A fitted model's guesses for known or invented materials

Calculations on non-crystalline B0.8Al0.2O1.5 with ML-r2SCAN+rVV10 (remark: a learned potential made the glass) yield a dens. of 2.05 g/cm3.

With ML-r2SCAN, we obtain for a-Ti0.4W0.33Fe0.27 (remark: a learned potential made the glass) a dens. of 10.38 g/cm3.